According to ML-r²SCAN, CdMnIrO6 (space group P312) has a mean-field transition temperature TMF of 477 K.
According to ML-r²SCAN+rVV10, Zn₃PCl₃ (space group Pm) has an energy distance from the lowest conduction band to the next of 0.75 eV.
According to ML-r²SCAN, TlTi2OTe2 (space group P4/mmm) has an interband part of Im ε(ω) at a photon energy of 0.75 eV of 7.1.
According to ML-r²SCAN+rVV10, C₉H₁₂N₄O₂Se (space group C2/m) has a predicted direct band gap of 2.69 eV.
According to ML-r²SCAN, Y2Co2Ni10Te5 (space group Fm-3m) has an ε′(633 nm) of 0.2.
At the ML-r²SCAN+rVV10 level, NiAl(110) bonded to LaInO₃(100) (remark: this method failed a lab check) shows a work of adhesion (capped at twice the metal surface energy) of 1.74 J m⁻².
According to ML-r²SCAN+rVV10, Lu₂WO₆(001) with a HfSi₂(010) overlayer, coincidence cell 3 has an interfacial dipole of -0.08 eV.
At the ML-r²SCAN level, LaHfAl₄ (space group Cmcm) shows an intensity reflection coefficient at 450 nm of 57.2 %.
At the ML-r²SCAN level, Ca₂PtZn₄Al₃ (space group I4/mmm) shows a root-mean-square Fermi velocity of 7.34 ×10⁵ m/s.
At the ML-r²SCAN level, Ni₈Pt (space group I4/mmm) shows an interband part of Im ε(ω) at a photon energy of 1.25 eV of 33.1.
At the ML-r²SCAN+rVV10 shifted to the HSE06 gap level, C₁₆H₂₆Cl₂N₄O₄Pt (space group P1̄) shows a predicted absorption onset energy minus bandgap of 0.082 eV.
According to ML-HSE06, KAuPrSbO5 (space group P4/nmm) has a normal-incidence reflectivity from ε∞ of 0.102.